{"compound": "ZnMo on an amorphous HfO2 substrate, interfacial oxygen 2 nm⁻²", "method": "ML-r²SCAN", "remark": "a learned potential made the glass; this method failed a lab check", "effective work function [eV]": 4.24}